Machine-learning estimates, not calculations

| Compound | Method | Work of interfacial separation [J/m2] |
|---|---|---|
| Pm-3m VIr3(100) on P4/nmm CuMnAs(100) | ML-r²SCAN+rVV10 | 4.17 |
| TiAl(001) deposited on Ca(111) | ML-r²SCAN+rVV10 | 1.92 |